Provenance: each value below was estimated by a machine-learned model emulating the named method, and none was calculated or measured. Some random noise has been added.

What does ML-r2SCAN give for the work of adhesion (energy per area to part the interface into relaxed surfaces, leaving the impurity where the energy is lower) of the Ir(111)/spinel-type ZnAl2O4(001) interface with 3.1 F atoms per square nanometre (remark: not checked against measurements)? 0.5 J/m2.
For reference, the ML-r2SCAN+rVV10 work of separation for the Ni(111)/Ta-ended ε-TaN-type TaN(0001) boundary decorated with F at a coverage of 0.38 ML (remark: this method has passed no lab check, and failed one on pairs that react) is 1.8 J/m2.
The short answer is that the ML-r2SCAN relaxed separation work (lower of the values for leaving the impurity on the film or on the substrate) for Ag(001) on V-ended cubic perovskite-type SrVO3(001) with H impurities at 4.1e14 cm⁻² between them (remark: not checked against measurements) is about 0.5 J/m2.
As for an overlayer of Ir(111) on Sr2TiO4(001) (K2NiF4 structure) with 3.3 N atoms per square nanometre at the buried interface (remark: not checked against measurements), the relaxed work of adhesion with ML-r2SCAN comes out at 0.6 J/m².
For an overlayer of Pt(001) on zircon-type ZrSiO4(100) with C at a coverage of 0.87 ML at the buried interface (remark: this method failed a lab check: a work of adhesion's change between two substrates), the ML-r2SCAN+rVV10 relaxed work of separation (cost per unit area of detaching the film, with the impurity on the more favourable face) is 1.2 J/m2.
For the Li(110)/B-ended TiB2(0001) (aluminium diboride structure) interface with S at 1.11 monolayer coverage (remark: not checked against measurements), ML-r2SCAN gives the relaxed separation work (lower of the values for leaving the impurity on the film or on the substrate) as about 0.1 J/m².
What does ML-r2SCAN give for the relaxed separation work of the interface between Sb(0001) and CoSi2(110) (fluorite structure) containing 1.3e15 atoms/cm² of S (remark: not checked against measurements)? about 0.0 J/m².
This section concerns the Bi(0001)/Ti2N(111) (anti-rutile structure) stack with Cl at 0.62 monolayer coverage between the layers (remark: this method has passed no lab check, and failed one on pairs that react), whose work of adhesion (energy per area to part the interface into relaxed surfaces, leaving the impurity where the energy is lower) in ML-r2SCAN+rVV10 is 0.4 J/m2.
ML-r2SCAN | the interface between Bi(0001) and Pd2Si(0001) (Fe2P structure) containing 1.56 ML of B (remark: not checked against measurements) | work of separation (relaxed, with the impurity staying on whichever surface gives the lower energy) | 0.40 J/m2
ML-r2SCAN+rVV10 predicts the interfacial work of separation (both surfaces relaxed, impurity retained by the one that binds it more strongly) for the interface between TiN(001) and Zr-ended orthorhombic perovskite-type SrZrO3(010) containing a sheet density of 1.3e15 F atoms per cm² (remark: this method failed a lab check: a work of adhesion's change between two substrates) to be 1.6 J/m².
In this work, the film-substrate work of separation (including relaxation, with the impurity remaining on the surface where it is more stable) for RuAl(110) deposited over N at 6.0 atoms per nm² on aluminium diboride-type ScB2(10-11) (remark: not checked against measurements) at the ML-r2SCAN level is 2.7 J/m2.
For reference, the ML-r2SCAN+rVV10 relaxed separation work for ZrO2-ended BaZrO3(001) (cubic perovskite structure) coated with Ir(001), with 8.5 Cl atoms per square nanometre at the boundary (remark: this method failed a lab check: a work of adhesion's change between two substrates) is 0.9 J/m².
